These calculated values have been blurred a little, so none is exact

Crystal & Symmetry & Case & Functional & Remark & Result \\
\hline
3C-SiC & - & H_i defect next to substitutional P on the Si site & approximate HSE06 & - & energy gain upon P_Si(+1) + H_i(+1) → P_Si–H_i(+2) -0.06 eV \\
monoclinic HfO2 & P21/c & N_O-Si_Hf pair & approximate HSE06 & N_O–Si_Hf(+5) can rearrange into a lower defect & binding energy for N_O(+4) + Si_Hf(+1) → N_O–Si_Hf(+5) 2.27 eV \\
wurtzite GaN & P63mc & Be at an interstitial site adjacent to Al at a site normally held by Ga & approximate HSE06 & - & binding energy at E_F = mid-gap -0.08 eV \\
corundum (Al2O3) & - & C atom occupying an Al site next to a Cl atom occupying an O site & approximate HSE06 & C_Al–Cl_O(-2) can rearrange into a lower defect; C_Al–Cl_O(-2) has rearranged away from the named sites; C_Al–Cl_O can rearrange into a lower defect; the host may rearrange around C_Al(-3) & binding energy of the complex formed via C_Al(-3) + Cl_O(+1) → C_Al–Cl_O(-2) 3.14 eV \\
monoclinic ZrO2 & P21/c & Sc_Zr-H_i complex & approximate HSE06 & - & charge-neutral pair binding energy 4.79 eV \\
wurtzite AlN & P63mc & Li_Al-V_N pair & approximate HSE06 & - & stabilization energy of the pair in Li_Al(-2) + v_N(0) → Li_Al–v_N(-2) 1.38 eV \\